Machine-learning estimates, not calculations

{"compound": "fcc Pt(100) on a β-W(110) substrate", "method": "ML-predicted r2SCAN+rVV10", "work of interfacial separation [J m⁻²]": 6.25}
{"compound": "orthorhombic Sr₂Si(100) on a tetragonal RbAlF₄(100) substrate", "method": "ML-predicted r2SCAN+rVV10", "work of interfacial separation [J m⁻²]": 0.57}